Crystal, Space group, System, Theory, Remark, Result
ZrB12/AlGaSb2(110) interface, -, -, ML-r2SCAN, -, interfacial energy γ 1.25 J/m^2
Fm-3m ScS(100) deposited on Fm-3m Na2S(111), -, -, ML-r2SCAN+rVV10 with HSE06 band edges, this method failed a lab check, n-SBH 0.45 eV
monolayer ZrS2 on ZrSiTe, -, -, ML-r2SCAN+rVV10, -, unrelaxed work of separation W_sep 0.26 J/m^2
CsBa4Si5, "Pmmn, #59", -, ML-r2SCAN+rVV10, -, enthalpy of formation -0.44 eV/atom
Co, "P63/mmc, #194", isolated Pt solute atom, ML-r2SCAN, -, solution energy E_sol (elemental solute reference) -0.11 eV
Au5Ge2As3, Cm, (301) surface, ML-r2SCAN+rVV10, -, vacuum work function 4.89 eV
Mn3Au5, Cmmm, "Mn and Au on each other's sites, charge: 0", ML-r2SCAN, -, antisite pair formation energy (nearby sites) 0.28 eV
Cmcm BaPd(010) on Pbcn V2C(110), -, -, ML-r2SCAN+rVV10, this method failed a lab check, work of separation (WoS) 1.96 J/m^2
Ba2SbCl, "R-3m, #166", (10-17) face, ML-r2SCAN+rVV10, -, ionization potential 3.15 eV
MgRuIr2, "Imm2, #44", -, ML-PBEsol with spin–orbit coupling, -, room-temperature resistivity 13.9 μΩ cm
ordered Sr0.5Ca0.5ScSiN3, "P1, #1", -, ML-rev-vdW-DF2, -, enthalpy of formation -1.57 eV/atom
Sc4Al2Cr3Fe6Rh10, "P-1, #2", -, ML-r2SCAN, -, bare plasma frequency ωpl 2.33 eV
GaSCl, C2/m, -, ML-r2SCAN+rVV10, -, average electron effective mass 0.44 m0
AlY16Si7Pd56, R3, -, ML-r2SCAN, -, predicted band-gap energy 0.00 eV
GaNbMoO7, "R3, #146", -, ML-r2SCAN, -, hole effective mass 5.9 m0
Pnma LaFeO3(100) on P3221 SiO2(10-10), -, -, ML-r2SCAN+rVV10, this method failed a lab check, work of separation (WoS) 3.18 J/m^2